Output of a DFT surrogate for real and hypothetical materials (not first-principles results)

two-layer Sb2CS2 slab by ML-r²SCAN+rVV10 (remark: this method failed a lab check) → energy per unit area required to separate the layers 0.320 J m-2
two-layer Sn3Te2 slab by ML-r²SCAN+rVV10 (remark: this method failed a lab check) → energy per unit area required to separate the layers 0.377 J m-2
two-layer ZnSi4H2O4(H2O)2 slab by ML-r²SCAN+rVV10 (remark: this method failed a lab check) → energy per unit area required to separate the layers 0.195 J m-2
bilayer TiZrSe4 by ML-r²SCAN+rVV10 (remark: this method failed a lab check) → energy per unit area required to separate the layers 0.308 J m-2
two-layer Cu2As4S3Cl2 slab by ML-r²SCAN+rVV10 (remark: this method failed a lab check) → energy per unit area required to separate the layers 0.351 J m-2
bilayer ONi2Te3 by ML-r²SCAN+rVV10 (remark: this method failed a lab check) → energy per unit area required to separate the layers 0.495 J m-2
two-layer TaCo2Te3 slab by ML-r²SCAN+rVV10 (remark: this method failed a lab check) → energy per unit area required to separate the layers 0.346 J m-2
bilayer CuC3NH4I by ML-r²SCAN+rVV10 (remark: this method failed a lab check) → energy per unit area required to separate the layers 0.224 J m-2
two-layer HfZrSe4 slab by ML-r²SCAN+rVV10 (remark: this method failed a lab check) → energy per unit area required to separate the layers 0.285 J m-2
two-layer NiS slab by ML-r²SCAN+rVV10 (remark: this method failed a lab check) → energy per unit area required to separate the layers 0.454 J m-2
two-layer TaFeSe3 slab by ML-r²SCAN+rVV10 (remark: this method failed a lab check) → energy per unit area required to separate the layers 0.314 J m-2
two-layer FeI3 slab by ML-r²SCAN+rVV10 (remark: this method failed a lab check) → energy per unit area required to separate the layers 0.215 J m-2
two-layer Li2CrTe4 slab by ML-r²SCAN+rVV10 (remark: this method failed a lab check) → energy per unit area required to separate the layers 0.334 J m-2
bilayer MoCu2Se4 by ML-r²SCAN+rVV10 (remark: this method failed a lab check) → energy per unit area required to separate the layers 0.316 J m-2
two-layer Zr5P2Te4 slab by ML-r²SCAN+rVV10 (remark: this method failed a lab check) → energy per unit area required to separate the layers 0.381 J m-2
two-layer Re3Br4Cl slab by ML-r²SCAN+rVV10 (remark: this method failed a lab check) → energy per unit area required to separate the layers 0.255 J m-2